Surrogate-model predictions

Crystal & Functional & Remark & Work of separation W$_{sep}$ [J/m2] \\
\hline
Pm-3m TbHg(110) on P63/mmc Ti3AlC2(0001) & estimated r2SCAN+rVV10 & - & 3.1 \\
Pt(001)/Si-terminated 312 MAX-type Ti$_{3}$SiC$_{2}$(0001) interface & estimated r2SCAN+rVV10 & this method has passed no lab check, and failed one on pairs that react & 5.61 \\
P4/mmm SrNb4O6(001) on Fddd Ag2SO4(001) & estimated r2SCAN+rVV10 & this method failed a lab check: work of separation & 1.4 \\
cubic GaP(110)/orthorhombic GeSe(001) interface & estimated r2SCAN+rVV10 & - & 0.49 \\
tetragonal MgSiAs$_{2}$(001)/cubic CdSe(110) interface & estimated r2SCAN+rVV10 & - & 0.88 \\
hexagonal LiPd(0001)/tetragonal GeO$_{2}$(100) interface & estimated r2SCAN+rVV10 & this method failed a lab check: work of separation & 2.99 \\
hexagonal V$_{2}$GaC(10-10)/trigonal CuScS$_{2}$(11-20) interface & estimated r2SCAN+rVV10 & this method failed a lab check: work of separation & 1.03 \\
cubic Ti$_{3}$InN(100)/hexagonal Ti$_{2}$AlC(0001) interface & estimated r2SCAN+rVV10 & - & 3.63 \\